Estimates, from a fitted model

# ML-estimated band gap [electron volts]; ML-estimated rigidity modulus [GPa]; ML-estimated volume per atom [Å³/atom]
SbGaSn2Se5: 1.07, 16.2, 26.9
Mg3Sb1.57Bi0.43: 0.40, 15.2, 26.5
Tl<sub>3</sub>SbTe<sub>3</sub>: 0.71, 6.6, 33.4
Sr0.92Cu0.08Se: 2.95, 26.4, 29.6
IrGa0.3Fe0.7O4: 0.75, 86, 10.43
NiSm2S4 (nickel samarium sulfide): 1.28, 39.4, 19.94
V<sub>2</sub>O<sub>4.9</sub>Te<sub>0.1</sub> (C2/m, #12): 1.97, 36.9, 12.73
KHWO<sub>4</sub>: 4.73, 12.4, 14.90